Machine-learning estimates for materials that may not exist

Calculations on HfNbN₂ (space group R3̄m, rhombohedral) with ML-r²SCAN yield an energy of cohesion of 7.18 eV per atom.